formula  symmetry  case  method  result
Lu3ONS2  I23  at 300 K  ML-r2SCAN  frequency at 90% cumulative lattice thermal conductivity 100 cm-1
hexagonal LaGa2(0001) on top of δ-ZnCl2(010)  -  -  ML-r2SCAN+rVV10  interfacial dipole -1.3 eV